ML estimates for possibly hypothetical materials.

Task: estimate the ML-r²SCAN+rVV10 result for CdGa2Se4 (Pc, monoclinic).
Answer: shear modulus G 20.4 GPa